Surrogate-model predictions

compound	symmetry	case	theory	result
zinc-blende GaP	-	Fᵢ-Zn_Ga associate	ML-estimated HSE	binding energy (positive if they attract) (Zn_Ga(-1) + F_i(-1) → Zn_Ga–F_i(-2)) -0.37 eV
hexagonal GaN	-	Zn_Ga-I_N associate	surrogate HSE	binding energy (positive if they attract) (I_N(+2) + Zn_Ga(-1) → I_N–Zn_Ga(+1)) 1.6 eV
3C-CSi	-	Hᵢ-Clᵢ associate	estimated HSE	binding energy (positive if they attract) (Fermi level at mid-gap) 0.28 eV
rutile TiO2	P42/mnm	In on Ti's site next to Se on O's site	ML-predicted HSE	binding energy (positive if they attract) (between neutral defects) 0.74 eV
hexagonal La2O3	P-3m1	Si on La's site next to interstitial Ni	ML-estimated HSE	binding energy (positive if they attract) (between neutral defects) 1.03 eV
β-N₄Si₃	-	vanadium interstitial next to a Te substitutional on N	estimated HSE	binding energy (positive if they attract) (Te_N(+1) + vanadium_i(0) → Te_N–vanadium_i(+1)) 0.77 eV
2H-MoS₂	No. 194	Kᵢ-Feᵢ associate	ML-HSE	binding energy (positive if they attract) (Fe_i(+2) + K_i(+1) → Fe_i–K_i(+3)) -0.61 eV
monoclinic HfO2	P21/c	P on O's site next to Sc on Hf's site	estimated HSE	binding energy (positive if they attract) (P_O(+3) + Sc_Hf(-1) → P_O–Sc_Hf(+2)) 1.34 eV